- rhombohedral La6CoIn2W (R-3, #148): ML-r²SCAN imaginary dielectric function ε2 (interband only) at 1.25 eV 29.8
- monoclinic Ca2Ir2Al (C2/c, #15): ML-r²SCAN imaginary dielectric function ε2 (interband only) at 1.25 eV 18.7
- CoAl2Si (P212121): ML-r²SCAN imaginary dielectric function ε2 (interband only) at 1.25 eV 24.2
- hexagonal DyCo3B2 (P6/mmm, #191): ML-r²SCAN imaginary dielectric function ε2 (interband only) at 1.25 eV 31.0
- orthorhombic V2AuSi (Cmcm, #63): ML-r²SCAN imaginary dielectric function ε2 (interband only) at 1.25 eV 28.4
- SrMg2PtZn (I4mm): ML-r²SCAN imaginary dielectric function ε2 (interband only) at 1.25 eV 24.5
- orthorhombic Ti3Ta3Ni4 (Amm2, #38): ML-r²SCAN imaginary dielectric function ε2 (interband only) at 1.25 eV 42.6
- tetragonal Ca2PdY8 (P4/mmm, #123): ML-r²SCAN imaginary dielectric function ε2 (interband only) at 1.25 eV 27.0
- monoclinic NbRh6Pt2 (C2/m, #12): ML-r²SCAN imaginary dielectric function ε2 (interband only) at 1.25 eV 65
- orthorhombic Y4Au3Ga (Pmm2, #25): ML-r²SCAN imaginary dielectric function ε2 (interband only) at 1.25 eV 28.2
- BaNiPdSb2 (P4/nmm): ML-r²SCAN imaginary dielectric function ε2 (interband only) at 1.25 eV 16.4
- Ni3Cu (C2/m): ML-r²SCAN imaginary dielectric function ε2 (interband only) at 1.25 eV 30.5
- hexagonal SrAu3Ga2 (P63/mmc, #194): ML-r²SCAN imaginary dielectric function ε2 (interband only) at 1.25 eV 24.5
- SrAu6Si (R-3m): ML-r²SCAN imaginary dielectric function ε2 (interband only) at 1.25 eV 24.8
- tetragonal SrRhPF (P4/nmm, #129): ML-r²SCAN imaginary dielectric function ε2 (interband only) at 1.25 eV 4.23
- orthorhombic Ba2Au4P5 (Fmmm, #69): ML-r²SCAN imaginary dielectric function ε2 (interband only) at 1.25 eV 8.9